# Machine-learning estimates for materials that may not exist

| Crystal | Space group | Functional | Hole mass [m0] |
|---|---|---|---|
| monoclinic Rb2Sc2SnS6 | No. 12 | ML-r2SCAN+rVV10 | 0.90 |